Estimates, from a fitted model

Note that the room-temperature ML-estimated forbidden gap of YSbO4 is 3.3 electron-volts.
EuRh5: ML-estimated electrical resistivity = 20.8 μΩ cm
At room temperature, Gd0.01Y0.99Bi2ClO4 has an ML-estimated band gap of 2.36 electronvolts.
Just to confirm, the room-temperature ML-estimated work function of SbSI7 is 5.0 electron-volts.
# ML-estimated lattice constant c of Ca3Be2Ge3H2O12 (space group P42/n): 8.53 Å
The ML-estimated fusion temperature of Hf11Sr10 intermetallic is roughly 1173 K.
ML-estimated band-gap energy of InAs0.55Sb0.45 at 300 K: 0.05 eV
Regarding the rubidium hafnium copper telluride RbHfCuTe3, its ML-estimated Debye temperature is 155 K.
the indium copper rubidium selenide In2CuRbSe4 | ML-estimated band-gap energy | 1.28 eV
For comparison, NbFePb intermetallic has an ML-estimated lattice thermal conductivity κ_L of 4.6 W/(m K).
For comparison, LaRhSr5 intermetallic has an ML-estimated elastic constant C11 of 27.1 gigapascals.
Quick answer: the lutetium nickel tungsten oxide Lu2NiWO6 has a room-temperature ML-estimated bandgap of 1.2 eV.